| Compound | Method | Remark | Formation energy E_f [eV per atom] |
|---|---|---|---|
| non-crystalline Ge14Si21Se65 (at.%) | ML-r2SCAN+D3 | a learned potential made the glass | -0.31 |
| non-crystalline La2O3–SiO2–Y2O3 (37.6 mol% La2O3, 49.6 mol% SiO2, 12.8 mol% Y2O3) | ML-DFT (r2SCAN) | a learned potential made the glass | -3.47 |
| non-crystalline Si0.87Sr0.13O1.2N0.44 | ML-DFT (r2SCAN) | a learned potential made the glass | -2.39 |
| amorphous Y44Ti30Si26 oxynitride with 16% N | ML-DFT (r2SCAN) | a learned potential made the glass | -3.03 |
| non-crystalline SiO2–Y2O3–Al2O3 (67.5 mol% SiO2, 25.2 mol% Y2O3, 7.3 mol% Al2O3) | ML-DFT (r2SCAN) | a learned potential made the glass | -3.28 |
| non-crystalline SiO2–Y2O3–TiO2 (72.5 mol% SiO2, 17 mol% Y2O3, 10.5 mol% TiO2) | ML-DFT (r2SCAN) | a learned potential made the glass | -3.19 |
| non-crystalline Si0.71Al0.19Sc0.1O1.05N0.54 | ML-DFT (r2SCAN) | a learned potential made the glass | -2.31 |
| non-crystalline Ge20As9Te28Se43 (at.%) | ML-r2SCAN+D3 | a learned potential made the glass | -0.05 |